{"compound": "C2HNa5N4", "space_group": "P4/ncc", "method": "ML-r2SCAN+rVV10", "mean electron effective mass [electron masses]": 1.00}
{"compound": "GaTeBr", "space_group": "Pnnm", "method": "ML-r2SCAN+rVV10", "mean electron effective mass [electron masses]": 0.47}